# Estimates from a network trained on simulations

1. Y12Co6Si [Im-3], Si migration by the interstitial mechanism, path: the easiest: ML-r2SCAN on a learned potential's paths migration barrier 1.22 eV
2. rhombohedral DyFeO2 [R-3m], Vac_Fe migration, ion charge: 1, path: the easiest: ML-HSE06 on a learned potential's paths migration barrier 1.33 eV
3. monoclinic LaY2Sb3O12 [P2_1/m], Vac_La migration, ion charge: 3, path: the easiest: ML-r2SCAN on a learned potential's paths migration barrier 3.11 eV
4. rhombohedral CdGaPSe [R3m], Se interstitial migration, path: the easiest: ML-r2SCAN+rVV10 on a learned potential's paths migration barrier 0.52 eV